Estimates, from a fitted model

Columns: ML-estimated band gap [eV]; ML-estimated characteristic Debye temperature [K]; ML-estimated melting temperature [K]
Sb1.86Mn0.14S3 (Pnma, no. 62): 1.48, 210, 824
PrZn0.9Ba0.1AsO: 1.64, 320, 1849
Sc0.05Y0.95N: 1.72, 600, 2863
GaSiTe: 1.47, 230, 1073
Ga4SmNaSe8: 2.43, 210, 1167
Bi2GdFO4 (P4/mmm, no. 123): 2.58, 290, 1486
CuHgSI0.97Y0.03: 1.84, 150, 880
Sn0.58Ca0.42Se: 1.23, 240, 1281
HgCuAgSiTe4: 0.80, 170, 922
RbIn0.62Ga0.38S2: 3.25, 200, 1161
TeAsH15C6I2: 2.50, 190, 420
HfK2Cl6: 5.06, 180, 1015
NaTl2P3H2O10: 4.78, 260, 726
Pb0.56Sn0.44Te: 0.08, 180, 1107
As0.04C0.96: 2.50, 1000, 1909
Nb4Cu2O11: 1.90, 410, 1534
NaP0.2Sb0.8S2: 2.01, 210, 800
NaY0.2In0.8Se2O6: 4.77, 310, 1030
AgBiI4O12: 2.82, 220, 779
Pb2.53Sn0.47O4: 2.53, 200, 1060
Na2ZrF2SeSO6: 4.51, 320, 932
LiNa3PbO4: 2.48, 350, 1090
SnS0.88Se0.12: 1.07, 220, 1023
Sr1.99Ca0.01NiWO6: 3.18, 420, 2208
BaCuSeF0.4Cl0.6: 2.88, 240, 1279
K3Sb2Br9: 2.48, 140, 786
GaP0.9Sb0.1 (F-43m, no. 216): 1.96, 410, 1477
Cmcm CsLaZn0.2Hg0.8S3: 3.13, 180, 1290
N2PdRb2: 1.26, 200, 881
InH4CuN3: 2.53, 350, 734
Pm-3m Nb2CuPb3O9: 2.19, 310, 1474
Sr1.4Ba0.6IrO4: 0.31, 350, 1901